Q: What does ML-r²SCAN+rVV10 give for trigonal Sr2H2Se in P-3m1?
A: The m_h (∥ ab) is 0.6 m0.

Q: What does ML-r2SCAN give for trigonal Ag3ErV2O8 in P-3m1?
A: The m_h (∥ ab) is 4 m0.

Q: What does ML-r²SCAN+rVV10 give for tetragonal CsRbK2OI2 in I4mm?
A: The m_h (∥ ab) is 1.4 m0.

Task: estimate the ML-r2SCAN result for tetragonal AcOI in P4/nmm.
Answer: m_h (∥ ab) 1.2 m0

Q: What does ML-r²SCAN+rVV10 give for Ba(AsF6)2 in P-4m2?
A: The m_h (∥ ab) is 11 m0.

Q: What does ML-r²SCAN+rVV10 give for RuOI2 in R3m?
A: The m_h (∥ ab) is 0.8 m0.

Q: What does ML-r2SCAN give for tetragonal Na4Li4CeThF20 in P4/m?
A: The m_h (∥ ab) is 15 m0.

Q: What does ML-r²SCAN+rVV10 give for Al3GaP4 in P42/mnm?
A: The m_h (∥ ab) is 0.5 m0.

Task: estimate the ML-r2SCAN result for trigonal NaAgSiF6 in P-31c.
Answer: m_h (∥ ab) 12 m0

Q: What does ML-r²SCAN+rVV10 give for Cs2Bi2 in P63/mmc?
A: The m_h (∥ ab) is 1.4 m0.

Q: What does ML-r2SCAN give for trigonal Cs2SeF6 in P-3m1?
A: The m_h (∥ ab) is 12 m0.

Q: What does ML-r²SCAN+U give for rhombohedral NaRb3CoO6 in R-3c?
A: The m_h (∥ ab) is 12 m0.

Task: estimate the ML-r²SCAN+U+rVV10 result for rhombohedral LiSnBr3 in R-3.
Answer: m_h (∥ ab) 1.5 m0

Q: What does ML-r²SCAN+rVV10 give for tetragonal Ca2AuBSe4 in I-42m?
A: The m_h (∥ ab) is 0.7 m0.

Task: estimate the ML-r2SCAN result for trigonal AlGa2Mo3AsS11 in P-31c.
Answer: m_h (∥ ab) 1.8 m0

Task: estimate the ML-r2SCAN result for tetragonal GeSn2As4 in I-42m.
Answer: m_h (∥ ab) 0.3 m0